Values estimated by a neural network for materials that may not exist (not calculations)

compound & theory & remark & per-atom formation energy [eV per atom] \\
\hline
amorphous Ge15As18Te45Ga22 & ML-r2SCAN+D3 & a learned potential made the glass & -0.11 \\